Predictions of a model fitted to DFT for possibly hypothetical materials.

1. Nb2Se(100)/CaSc2O4(001) stack: ML-r2SCAN+rVV10 with HSE06 band edges (remark: this method failed a lab check) barrier height Φ_Bn 1.33 eV
2. PtSb(10-10)/GaSb(110) stack: ML-r2SCAN+rVV10 with HSE06 band edges (remark: this method failed a lab check) barrier height Φ_Bn 0.60 eV
3. Fm-3m LuS(100) on P-1 HfZrO4(001) [baddeleyite (001)]: ML-r2SCAN+rVV10 with HSE06 band edges (remark: this method failed a lab check) barrier height Φ_Bn 0.59 eV
4. Cu(100)/CdZnTe2(100) [zincblende (110)] stack: ML-r2SCAN+rVV10 with HSE06 band edges (remark: this method failed a lab check) barrier height Φ_Bn 0.59 eV